Rough figures, taken from calculations and perturbed at random

## o-HfO2 [Pca21], complex of C at an O site and a H interstitial
approximate HSE06 results
remark: the host may rearrange around C_O–H_i(+7); C_O–H_i(+7) may not be converged; the host may rearrange around C_O(+6); C_O(+6) may not be converged
Fermi-level-dependent binding energy at the host's own trapped hole's level: -1.4 eV

## α-Al2O3 [R-3c], copper interstitial
approximate HSE06 results
CBM-referenced depth of ε(+2/+1): 5.4 eV

## β-Ga2O3, Li interstitial with charge +1
approximate r2SCAN results
activation energy for migration (along [0 1 0]): 0.16 eV